ML-r²SCAN with hybrid band edges gives the a-Al0.8B0.2O1.5–AlGaAs2 interface (remark: a learned potential made the glass; this method failed a lab check) a CBO (Al0.8B0.2O1.5 relative to AlGaAs2) of 1.72 eV.
ML-r²SCAN with hybrid band edges gives the a-Sc0.5Ga0.5O1.09N0.27–4H-SiC interface (remark: a learned potential made the glass; this method failed a lab check) a CBO (Sc0.5Ga0.5O1.09N0.27 relative to 4H-SiC) of -0.15 eV.
ML-r²SCAN with hybrid band edges gives the a-Hf0.8Ba0.2O1.8–InP interface (remark: a learned potential made the glass; this method failed a lab check) a CBO (Hf0.8Ba0.2O1.8 relative to InP) of 2.70 eV.
ML-r²SCAN with hybrid band edges gives the a-Ta0.9Pr0.1O2.4–4H-SiC interface (remark: a learned potential made the glass; this method failed a lab check; 4f levels left out) a CBO (Ta0.9Pr0.1O2.4 relative to 4H-SiC) of 0.36 eV.
ML-r²SCAN with hybrid band edges gives amorphous Si0.6Ca0.4O0.97N0.42 on InGaSb2 (remark: a learned potential made the glass; this method failed a lab check) a CBO (Si0.6Ca0.4O0.97N0.42 relative to InGaSb2) of 3.44 eV.
ML-r²SCAN with hybrid band edges gives the a-Nb0.8Si0.2O2.4–monolayer MoS2 interface (remark: a learned potential made the glass; this method failed a lab check) a CBO (Nb0.8Si0.2O2.4 relative to MoS2) of 0.46 eV.
ML-r²SCAN with hybrid band edges gives the a-ErO0.91N0.39–InP interface (remark: a learned potential made the glass; this method failed a lab check; 4f levels left out) a CBO (Er1O0.91N0.39 relative to InP) of 1.73 eV.
ML-r²SCAN with hybrid band edges predicts that the a-Ge0.5Ta0.5O1.37N0.59–GaN interface (remark: a learned potential made the glass; this method failed a lab check) has a CBO (Ge0.5Ta0.5O1.37N0.59 relative to GaN) of 0.93 eV.
ML-r²SCAN with hybrid band edges predicts that the a-Y0.8Al0.2O1.5–monolayer MoS2 interface (remark: a learned potential made the glass; this method failed a lab check) has a CBO (Y0.8Al0.2O1.5 relative to MoS2) of 3.45 eV.
ML-r²SCAN with hybrid band edges gives the a-B0.8Sc0.2O1.5–GaN interface (remark: a learned potential made the glass; this method failed a lab check) a CBO (B0.8Sc0.2O1.5 relative to GaN) of 3.94 eV.
ML-r²SCAN with hybrid band edges gives the a-ErScO3–Ge interface (remark: a learned potential made the glass; this method failed a lab check; 4f levels left out) a CBO (ErScO3 relative to Ge) of 2.72 eV.
ML-r²SCAN with hybrid band edges gives the a-Ca0.6Al0.4O1.2–InGaAs2 interface (remark: a learned potential made the glass; this method failed a lab check) a CBO (Ca0.6Al0.4O1.2 relative to InGaAs2) of 2.72 eV.